Surrogate-model predictions

wurtzite AlN, C_Al-Ga_N pair by surrogate HSE06 → E_B (neutral) 4.03 eV
monoclinic HfO2 (P21/c), Al on Hf's site next to interstitial vanadium (V, which isn't a vacancy) by ML-estimated DFT-HSE06 → binding energy of the complex (Fermi level in the middle of the gap, > 0 is attractive) 1.49 eV
CuAu-I ordered InGaAs2, interstitial N adjacent to substitutional Al on the In site, an ordered alloy by ML-estimated HSE06 → binding energy of the pair in charge state 0 0.46 eV
diamond (C), Ge on C's site next to a vacancy of C by ML-predicted HSE06 (remark: shallow levels aren't counted) → ε(0/-1) − E_V 1.85 eV
diamond cubic Si (Fd-3m), Au substituting for Si paired with a Cl interstitial by ML-estimated HSE06 → pair binding energy at total charge +1 0.85 eV
tetragonal ZrO2, interstitial Cr atom [0] by ML-r2SCAN → migration enthalpy 1.99 eV
2H-MoS2 (P63/mmc), beryllium atom occupying a molybdenum site paired with selenium in place of one sulfur atom by estimated HSE06 (remark: shallow levels aren't counted) → -1/-2 charge-state transition energy above the VBM 0.61 eV
hexagonal BN, Na at a site normally held by B as a nearest neighbour of Na on the B sublattice by ML-estimated HSE06 → fixed-charge binding energy for Na_B(-1) + Na_B(-1) → Na_B–Na_B(-2) 1.46 eV
β-Ga2O3, Be interstitial adjacent to the V_Ga defect by estimated HSE06 → Fermi-level-dependent binding energy at the host's own trapped hole's level 0.47 eV
Ti, P substituting Ti and migrating via a Ti vacancy, hcp by ML-estimated r2SCAN → migration enthalpy 1.22 eV
orthorhombic Si2N2O, P_Si-Cu_i complex by ML-HSE06 → binding energy (Fermi level at the conduction band's bottom) 0.32 eV
hexagonal La2O3 (P-3m1), Zn at a site normally held by La in the first coordination shell of the Li-on-La substitution by estimated HSE06 (remark: shallow levels aren't counted) → 0/-1 level relative to the VBM 1.07 eV
zircon, ZrSiO4, nearest-neighbor pair of a P atom occupying an O site and Cl in place of one O atom by ML-predicted HSE06 (remark: shallow levels aren't counted) → +4/+2 level, VBM-referenced 1.78 eV
wurtzite GaN, Ge_Ga-Ga_i pair by ML-HSE06 → binding energy (positive if they attract) (between neutral defects) 0.37 eV
rutile SnO2, C on O's site next to Cu on Sn's site by ML-estimated HSE06 → complex binding energy for total charge +2 5.78 eV
SiC (F-43m), Fe in interstitial configuration in the +3 charge state, 3C by ML-estimated HSE06 → hopping barrier for long-range diffusion 3 eV
fluorite CaF2, substitutional La on the Ca sublattice next to a Mo atom occupying a Ca site by ML-predicted HSE06 → binding energy for La_Ca(+1) + Mo_Ca(-1) → La_Ca–Mo_Ca(0) 0.69 eV
Hf0.5Zr0.5O2 in hafnia's polar orthorhombic form, with Hf and Zr in alternate (001) planes, complex of a Sr_Hf substitution and a V_Hf vacancy by estimated HSE06 → E_B (neutral) 1.74 eV
bixbyite In2O3 (Ia-3), Ca_In-Fe_In complex by surrogate HSE06 → binding energy (positive if they attract) (Fermi level at the conduction band's bottom) -0.04 eV
rutile TiO2 (P42/mnm), As on Ti's site next to S on O's site by estimated HSE06 → binding energy (positive if they attract) (As_Ti(+1) + S_O(+6) + h⁺ → As_Ti–S_O(+8)) 0.09 eV
GaP (F-43m), N migration by the interstitial mechanism, zinc-blende, charge -2 by surrogate r2SCAN → hopping barrier for long-range diffusion 1.31 eV
GaAs (F-43m), Si_As bound to a nearest-neighbour As vacancy in the +2 charge state, zinc-blende by ML-predicted r2SCAN → migration barrier 2.21 eV
zinc-blende InP (F-43m), Zr_In-Zr_In pair by estimated HSE06 → binding energy for E_F pinned at the conduction band's bottom -0.29 eV
zinc-blende ZnSe, hafnium atom occupying a zinc site paired with a Zr_Zn substitution by ML-predicted HSE06 (remark: shallow levels aren't counted) → ε(+2/+1) − E_V 1.87 eV
α-quartz SiO2, S substituting for O next to substitutional P on the Si site by ML-predicted HSE06 (remark: shallow levels aren't counted) → position of the +1/-1 level above the VBM 5.55 eV
InGaZnO4 (P2/m), Al at a Ga site paired with substitutional Mn on the Zn sublattice, an ordered alloy by ML-estimated HSE06 (remark: shallow levels aren't counted) → transition level above valence band (+3/+2) 0.02 eV
cubic Y2O3, Li on Y's site next to W on Y's site by surrogate HSE06 → energy gain upon Li_Y(-2) + W_Y(+1) → Li_Y–W_Y(-1) 0.83 eV
cuprite (Cu2O), Cl_O substitution paired with substitutional N on the O sublattice by surrogate HSE06 (remark: shallow levels aren't counted) → transition level above valence band (0/-2) 1.68 eV
theta-Al2O3 (C2/m), In_Al-Cr_i complex by estimated HSE06 → binding energy for In_Al(0) + Cr_i(0) → In_Al–Cr_i(0) 0.35 eV
wurtzite BeO (P6_3mc, no. 186), vanadium in an interstitial position paired with S on the O site by estimated HSE06 → binding energy Eb (isolated defects minus complex) for S(O)⁰ + vanadium(i)²⁻ -> (S(O)–vanadium(i))²⁻ 1.17 eV
TaN (P-6m2), Ca(Ta) diffusing via V(Ta), WC-type by ML-estimated r2SCAN → kinetic barrier to long-range diffusion 3.81 eV
SiGe, ordered as zinc blende (the real alloy is random), F on Si's site next to interstitial Li by ML-HSE06 → binding energy (positive if they attract) (F_Si(-1) + Li_i(+1) + 2 e⁻ → F_Si–Li_i(-2)) 1.32 eV